Estimates for ideal, clean interfaces

With ML-r²SCAN+rVV10, we obtain for Fm-3m MnSe(100) on Pm-3m TlCl(100) a work of separation of 0.35 J/m².
With ML-r²SCAN+rVV10, we obtain for Pm-3m TiRu(111) on P63/mmc Hf2S(0001) a work of separation of 4.8 J/m².
With ML-r²SCAN+rVV10, we obtain for Ni(001) on Zr-ended ZrB2(0001) (aluminium diboride structure) (remark: this method has passed no lab check, and failed one on pairs that react) a work of separation of 5.08 J/m².
With ML-r²SCAN+rVV10, we obtain for the MoO<sub>2</sub>(100) [P2<sub>1</sub>/c]/ZrW<sub>2</sub>(110) [Fd-3m] interface a work of separation of 2.95 J/m².
Calculations on the TaAs(101) [I4<sub>1</sub>md]/TaN(100) [Fm-3m] interface with ML-r²SCAN+rVV10 yield a work of separation of 2.31 J/m².
Calculations on the Ta<sub>2</sub>Se<sub>3</sub>(10-1) [P2<sub>1</sub>/m]/Hf<sub>3</sub>Ge<sub>2</sub>(100) [P4/mbm] interface with ML-r²SCAN+rVV10 yield a work of separation of 1.5 J/m².
With ML-r²SCAN+rVV10, we obtain for the NbRu(101) [P4/mmm]/Bi<sub>4</sub>Te<sub>3</sub>(10-14) [R-3m] interface (remark: this method failed a lab check: work of separation) a work of separation of 2.48 J/m².
With ML-r²SCAN+rVV10, we obtain for the RuB<sub>2</sub>(100) [Pmmn]/SrMg<sub>2</sub>Sb<sub>2</sub>(0001) [P-3m1] interface (remark: this method failed a lab check: work of separation) a work of separation of 1.71 J/m².
Calculations on the Pd<sub>2</sub>B(110) [Pnnm]/SnTe(110) [Fm-3m] interface with ML-r²SCAN+rVV10 (remark: this method failed a lab check: work of separation) yield a work of separation of 1.46 J/m².
Calculations on Re(0001) on C-ended Ti3AlC(001) (antiperovskite structure) with ML-r²SCAN+rVV10 (remark: this method has passed no lab check, and failed one on pairs that react) yield a work of separation of 4.52 J/m².
With ML-r²SCAN+rVV10, we obtain for Rh(001) bonded to Ta-terminated Ta<sub>2</sub>N(10−11) (remark: this method has passed no lab check, and failed one on pairs that react) a work of separation of 6.02 J/m².
Calculations on the AlGaN<sub>2</sub>(010) [Pmc2<sub>1</sub>] [wurtzite (10-10)]/K<sub>2</sub>S<sub>3</sub>(010) [Cmc2<sub>1</sub>] interface with ML-r²SCAN+rVV10 yield a work of separation of 0.84 J/m².
Calculations on Cmcm BaPd(010) on Pmmn Ag3Sn(100) with ML-r²SCAN+rVV10 yield a work of separation of 1.16 J/m².
Calculations on the VB<sub>2</sub>(10-12) [P6/mmm]/LiPb(11-20) [R-3m] interface with ML-r²SCAN+rVV10 yield a work of separation of 2.33 J/m².
With ML-r²SCAN+rVV10, we obtain for the LuPd(110) [Pm-3m]/C(110) [Fd-3m] interface (remark: this method failed a lab check: work of separation) a work of separation of 3.7 J/m².
Calculations on the LaZn(110) [Pm-3m]/Pb(111) [Fm-3m] interface with ML-r²SCAN+rVV10 yield a work of separation of 1.49 J/m².